Estimates for ideal, clean interfaces

compound, functional, remark, result
V(110) deposited on V-terminated aluminium diboride-structured VB2(0001), ML-estimated r²SCAN+rVV10, "this method has passed no lab check, and failed one on pairs that react", interfacial cleavage energy 5.48 J/m^2
Nb3Se4(10-10) (P63/m) on a LaBi(100) (Fm-3m) substrate, ML-estimated r²SCAN+rVV10, -, work of separation (WoS) 1.12 J/m^2
P4132 Ta3Al2C(100) on Pnma GeS(100), ML-estimated r²SCAN+rVV10, this method failed a lab check: work of separation, work of separation (WoS) 1.91 J/m^2
Pm-3m HfIr3(100) on C2/m Pt3Si(110), ML-estimated r²SCAN+rVV10, -, work of separation (WoS) 4.95 J/m^2